Crystal	Space group	System	Functional	Remark	Result
LaZnAsO	P4/nmm	F substitutional on O (FO), in the growth regime where the defect forms most readily	ML-r2SCAN with HSE06 band edges	further charges may be stable	formation energy with Fermi level in mid gap -0.27 eV
Dy<sub>2</sub>Al<sub>3</sub>In<sub>5</sub>O<sub>15</sub>	C2	O-site vacancy (VO), in the growth regime where the defect forms most readily	ML-r2SCAN with HSE06 band edges	further charges may be stable	formation energy with Fermi level in mid gap -0.10 eV
MgSnAsP	I2<sub>1</sub>2<sub>1</sub>2<sub>1</sub>	Na substitutional on Mg (NaMg)	an ML model of the study of a defect (r2SCAN+rVV10, against HSE06's band edges)	further charges may be stable	defect's formation energy in mid-gap, under the growth that favours it 1.36 eV
MnVO(PO<sub>4</sub>)	P-1	N substitutional on O (N<sub>O</sub>), in the growth regime where the defect forms most readily	ML-r2SCAN with HSE06 band edges	further charges may be stable	formation energy with Fermi level in mid gap 1.73 eV